Properties predicted by machine learning for real and hypothetical materials

When a-Al0.8In0.2O1.09N0.27/gallium nitride is calculated with ML-r²SCAN with hybrid band edges (remark: a learned potential made the glass; this method failed a lab check), the conduction-band offset ΔE_c (Al0.8In0.2O1.09N0.27 relative to GaN) is 0.5 eV. We ran ML-r²SCAN with hybrid band edges on amorphous Zn0.6Ho0.4O1.2 on 4H-SiC (remark: a learned potential made the glass; this method failed a lab check; 4f levels left out) and found that its conduction-band offset ΔE_c (Zn0.6Ho0.4O1.2 relative to 4H-SiC) is -1.1 eV. When a-Pr0.6Hf0.4O1.03N0.44/4H-SiC is calculated with ML-r²SCAN with hybrid band edges (remark: a learned potential made the glass; this method failed a lab check; 4f levels left out), the conduction-band offset ΔE_c (Pr0.6Hf0.4O1.03N0.44 relative to 4H-SiC) is 0.0 eV. We ran ML-r²SCAN with hybrid band edges on a-Sc0.8Al0.2O1.5/indium arsenide (remark: a learned potential made the glass; this method failed a lab check) and found that its conduction-band offset ΔE_c (Sc0.8Al0.2O1.5 relative to InAs) is 3.5 eV. We ran ML-r²SCAN with hybrid band edges on a-Hf0.7Lu0.3O1.85/gallium nitride (remark: a learned potential made the glass; this method failed a lab check) and found that its conduction-band offset ΔE_c (Hf0.7Lu0.3O1.85 relative to GaN) is 1.8 eV. We ran ML-r²SCAN with hybrid band edges on a-Sc0.7Zr0.3O1.2N0.3/gallium arsenide (remark: a learned potential made the glass; this method failed a lab check) and found that its conduction-band offset ΔE_c (Sc0.7Zr0.3O1.2N0.3 relative to GaAs) is 1.5 eV. When a-Sm0.9Ba0.1O1.45/gallium nitride is calculated with ML-r²SCAN with hybrid band edges (remark: a learned potential made the glass; this method failed a lab check; 4f levels left out), the conduction-band offset ΔE_c (Sm0.9Ba0.1O1.45 relative to GaN) is 1.2 eV. When amorphous B0.8Ti0.2O1.16N0.29 on 4H-SiC is calculated with ML-r²SCAN with hybrid band edges (remark: a learned potential made the glass; this method failed a lab check), the conduction-band offset ΔE_c (B0.8Ti0.2O1.16N0.29 relative to 4H-SiC) is 1.3 eV. We ran ML-r²SCAN with hybrid band edges on a-Ge0.7Zr0.3O2/indium phosphide (remark: a learned potential made the glass; this method failed a lab check) and found that its conduction-band offset ΔE_c (Ge0.7Zr0.3O2 relative to InP) is 1.9 eV. We ran ML-r²SCAN with hybrid band edges on amorphous Si0.7La0.3O1.59N0.18 on GaN (remark: a learned potential made the glass; this method failed a lab check) and found that its conduction-band offset ΔE_c (Si0.7La0.3O1.59N0.18 relative to GaN) is 3.0 eV. We ran ML-r²SCAN with hybrid band edges on a-P0.7Ca0.3O1.25N0.53/monolayer molybdenum disulfide (remark: a learned potential made the glass; this method failed a lab check) and found that its conduction-band offset ΔE_c (P0.7Ca0.3O1.25N0.53 relative to MoS2) is 3.2 eV. When a-V0.8Nd0.2O2.3/4H-SiC is calculated with ML-r²SCAN with hybrid band edges (remark: a learned potential made the glass; this method failed a lab check; 4f levels left out), the conduction-band offset ΔE_c (V0.8Nd0.2O2.3 relative to 4H-SiC) is -0.1 eV. We ran ML-r²SCAN with hybrid band edges on a-Y2Zr2O7/SiGe (remark: a learned potential made the glass; this method failed a lab check) and found that its conduction-band offset ΔE_c (Y2Zr2O7 relative to SiGe) is 1.9 eV. We ran ML-r²SCAN with hybrid band edges on a-NdScO3/monolayer tungsten disulfide (remark: a learned potential made the glass; this method failed a lab check; 4f levels left out) and found that its conduction-band offset ΔE_c (NdScO3 relative to WS2) is 3.1 eV. When a-Al0.5Si0.5O1.5N0.17/InGaAs2 is calculated with ML-r²SCAN with hybrid band edges (remark: a learned potential made the glass; this method failed a lab check), the conduction-band offset ΔE_c (Al0.5Si0.5O1.5N0.17 relative to InGaAs2) is 3.9 eV. We ran ML-r²SCAN with hybrid band edges on a-La0.6Ga0.4O1.5/4H-SiC (remark: a learned potential made the glass; this method failed a lab check) and found that its conduction-band offset ΔE_c (La0.6Ga0.4O1.5 relative to 4H-SiC) is 0.1 eV. When amorphous Al0.5Pr0.5Se1.29N0.14 on 4H-SiC is calculated with ML-r²SCAN with hybrid band edges (remark: a learned potential made the glass; this method failed a lab check; 4f levels left out), the conduction-band offset ΔE_c (Al0.5Pr0.5Se1.29N0.14 relative to 4H-SiC) is 0.4 eV. We ran ML-r²SCAN with hybrid band edges on amorphous Y0.9Al0.1O1.5 on monolayer MoS2 (remark: a learned potential made the glass; this method failed a lab check) and found that its conduction-band offset ΔE_c (Y0.9Al0.1O1.5 relative to MoS2) is 3.5 eV. When amorphous Nb0.9Dy0.1O2.4 on GaN is calculated with ML-r²SCAN with hybrid band edges (remark: a learned potential made the glass; this method failed a lab check; 4f levels left out), the conduction-band offset ΔE_c (Nb0.9Dy0.1O2.4 relative to GaN) is 0.9 eV. We ran ML-r²SCAN with hybrid band edges on amorphous Y0.7In0.3O1.5 on GaN (remark: a learned potential made the glass; this method failed a lab check) and found that its conduction-band offset ΔE_c (Y0.7In0.3O1.5 relative to GaN) is 0.0 eV. We ran ML-r²SCAN with hybrid band edges on amorphous Si0.7Al0.3O1.85 on InGaP2 (remark: a learned potential made the glass; this method failed a lab check) and found that its conduction-band offset ΔE_c (Si0.7Al0.3O1.85 relative to InGaP2) is 3.7 eV. We ran ML-r²SCAN with hybrid band edges on amorphous Y0.8Sr0.2O1.4 on InGaAs2 (remark: a learned potential made the glass; this method failed a lab check) and found that its conduction-band offset ΔE_c (Y0.8Sr0.2O1.4 relative to InGaAs2) is 2.4 eV. When a-Zr0.6Si0.4O2/SiGe3 is calculated with ML-r²SCAN with hybrid band edges (remark: a learned potential made the glass; this method failed a lab check), the conduction-band offset ΔE_c (Zr0.6Si0.4O2 relative to SiGe3) is 2.4 eV. When a-Ba0.6Sn0.4O1.4/4H-SiC is calculated with ML-r²SCAN with hybrid band edges (remark: a learned potential made the glass; this method failed a lab check), the conduction-band offset ΔE_c (Ba0.6Sn0.4O1.4 relative to 4H-SiC) is -0.8 eV. We ran ML-r²SCAN with hybrid band edges on a-Zr0.6Lu0.4O1.8/Ga2AsSb (remark: a learned potential made the glass; this method failed a lab check) and found that its conduction-band offset ΔE_c (Zr0.6Lu0.4O1.8 relative to Ga2AsSb) is 2.3 eV. When a-Y0.8Ta0.2O1.7/SiGe3 is calculated with ML-r²SCAN with hybrid band edges (remark: a learned potential made the glass; this method failed a lab check), the conduction-band offset ΔE_c (Y0.8Ta0.2O1.7 relative to SiGe3) is 2.2 eV. When a-Ca0.6P0.4O1.6/gallium nitride is calculated with ML-r²SCAN with hybrid band edges (remark: a learned potential made the glass; this method failed a lab check), the conduction-band offset ΔE_c (Ca0.6P0.4O1.6 relative to GaN) is 3.1 eV. We ran ML-r²SCAN with hybrid band edges on amorphous Ti1O1.71N0.19 on GaAs (remark: a learned potential made the glass; this method failed a lab check) and found that its conduction-band offset ΔE_c (Ti1O1.71N0.19 relative to GaAs) is 0.4 eV. We ran ML-r²SCAN with hybrid band edges on a-Nb0.9Ga0.1O2.4/gallium nitride (remark: a learned potential made the glass; this method failed a lab check) and found that its conduction-band offset ΔE_c (Nb0.9Ga0.1O2.4 relative to GaN) is 0.8 eV. When a-Be0.5Dy0.5O0.76N0.33/4H-SiC is calculated with ML-r²SCAN with hybrid band edges (remark: a learned potential made the glass; this method failed a lab check; 4f levels left out), the conduction-band offset ΔE_c (Be0.5Dy0.5O0.76N0.33 relative to 4H-SiC) is 0.3 eV. We ran ML-r²SCAN with hybrid band edges on a-TaTbO4/gallium nitride (remark: a learned potential made the glass; this method failed a lab check; 4f levels left out) and found that its conduction-band offset ΔE_c (TaTbO4 relative to GaN) is 1.6 eV. When a-Al2O3/InGaSb2 is calculated with ML-r²SCAN with hybrid band edges (remark: a learned potential made the glass; this method failed a lab check), the conduction-band offset ΔE_c (Al2O3 relative to InGaSb2) is 3.1 eV.